Neural-network predictions for materials that may not exist:

With ML-r2SCAN meta-GGA, we obtain for PaFeGe (Pnma) a crystal density of 11.0 g cm⁻³.

Calculations on Ba2Pt4ZnMg3 (R3) with ML-r2SCAN meta-GGA yield a minimum Drude plasma frequency over polarization directions of 2.92 eV.

With ML-r2SCAN meta-GGA, we obtain for Ba2TiIrO6 (C2/m) a Θ_D from the first moment of the phonon DOS of 581 K.

With ML-r2SCAN + SOC, we obtain for H8C10Br3N3 (Pnma) a spin-splitting parameter α of the conduction band of 0.0000 eV Å.

With ML-r2SCAN meta-GGA, we obtain for ScBa2Ni2 (P4/mbm) a C33 of 51 GPa.

With ML-r2SCAN meta-GGA, we obtain for Ga2RuGe2 (P4/mbm) a transverse sound velocity of 2.61 km s⁻¹.

With ML-r2SCAN meta-GGA, we obtain for Ca2Pd2Al3 (C2/m) a max. plasma freq. of 5.11 eV.

With ML-r2SCAN with HSE06 band edges, we obtain for a Zr_La center in La4Si2O7Se3 (I41/amd) (in the growth environment that most promotes this defect) (remark: further charges may be stable) an energy of formation for net charge 0 with the electron chemical potential at the VBM of 2.18 eV.

Calculations on AgBSeS (Cc) with ML-r2SCAN meta-GGA yield an effective LO phonon energy ħω_LO of 35.2 meV.

With ML-r2SCAN+U, we obtain for CsYCoWO6 (P21) a predicted band gap in the presence of spin-orbit coupling of 2.76 eV.

Calculations on La2Ni2Ru (Immm) with ML-r2SCAN meta-GGA yield an interband part of Im ε(ω) at a photon energy of 1.5 eV of 31.7.

With ML-r2SCAN meta-GGA, we obtain for melilite Sr2CoSi2O7 a lowest energy among non-FM spin configurations, referenced to FM of -3 meV per magnetic atom.

Calculations on NiP2O6 (P-31m) with ML-r2SCAN+U yield a c-axis hole effective mass of 3.5 m_0.

With ML-r2SCAN meta-GGA, we obtain for Sc7Cu2Te2 (Imm2) a ratio of bulk to shear moduli (K/G) of 1.85.

Calculations on rhombohedral RbLaO2(0001)/orthorhombic SrV2O6(100) with ML-r2SCAN+rVV10 yield a shortest interatomic distance across the interface of 2.84 Å.

Calculations on cubic InSb(110)/orthorhombic RuP2(010) with ML-r2SCAN+rVV10 yield a dipole-induced potential shift at the interface of -0.77 eV.

Calculations on Rb3NbSe4 (I-43m) with ML-r2SCAN+rVV10 and r2SCAN yield a ΣI_IR of 912 km/mol.

With ML-r2SCAN+rVV10, we obtain for fcc Pd(100)/trigonal Co2AlSi2(11-20) an interfacial contact potential of 0.22 eV.

Calculations on YSc2Sb6 (P-31m) with ML-r2SCAN meta-GGA yield a crystal density of 6.05 g cm⁻³.

With ML-r2SCAN meta-GGA, we obtain for Y3InS6 (Cmc21) a maximum longitudinal piezoelectric strain constant of 2.3 pC/N.

Calculations on the (1 1 1) surface plane of Ni2Mo3F25 (Fmm2) (from the bulk band edges) with ML-r2SCAN+rVV10 yield an EA of 8.07 eV.

With ML-r2SCAN+rVV10 and r2SCAN, we obtain for Ba2MgS3 (P-3m1) a maximum polar-mode LO frequency ω_LO of 320 1/cm.

With ML-r2SCAN+rVV10, we obtain for orthorhombic LaRh(010)/LaGe3(010) (Cmcm) an interfacial contact potential of -2.02 eV.

With ML-r2SCAN meta-GGA, we obtain for Fr4Na3TaMn2C12N14 (P21/c) a C66 of 9.5 GPa.

Calculations on Ca2SmRh (P3m1) with ML-r2SCAN meta-GGA yield a mean imaginary dielectric constant ε₂ due to interband transitions at wavelengths of 800 to 2500 nm of 33.1.

Calculations on AgCaCrF6 (P-31c) (300 K) with ML-r2SCAN+U yield a coherence contribution to lattice thermal conductivity in percent of 27.2.

With ML-r2SCAN meta-GGA, we obtain for Hf2Ag (I4/mmm) a DOS(E_F) of 0.387 per eV per atom.

Calculations on CdSnAsP (Cc) with ML-r2SCAN+rVV10 yield an energy separation between the two lowest conduction bands of 1.20 eV.

With ML-r2SCAN meta-GGA, we obtain for MgBe2S3 (Cc) a vibrational free energy F_vib at T = 200 K of 54.2 meV atom⁻¹.

Calculations on ScLa5N4 (Pmm2) with ML-r2SCAN meta-GGA yield a Re(ε) at 633 nm of 0.5.

With ML-r2SCAN meta-GGA, we obtain for La2Fe2C3 (C2/m) a C12 of 64 GPa.

Calculations on Zr2InCBi (P-3m1) with ML-r2SCAN meta-GGA yield a universal anisotropy index A^U of 1.41.